Estimated by a model fitted to DFT

{"formula": "tetragonal HgCdTe₂(100) [zincblende (110)] on cubic Mg₂Ge(110)", "xc": "ML-r2SCAN+rVV10", "ideal work of separation [J/m2]": 1.33}
{"formula": "Sb₂O₃(100) with a RuAl(110) overlayer", "xc": "ML-r2SCAN+rVV10", "remark": "this method failed a lab check: a work of adhesion's change between two substrates", "ideal work of separation [J/m2]": 0.81}
{"formula": "ScN(001) with a Na(110) overlayer", "xc": "ML-r2SCAN+rVV10", "remark": "this method failed its lab check", "ideal work of separation [J/m2]": 0.53}
{"formula": "tetragonal W₅Si₃(101) on fcc Pt(111)", "xc": "ML-r2SCAN+rVV10", "ideal work of separation [J/m2]": 4.91}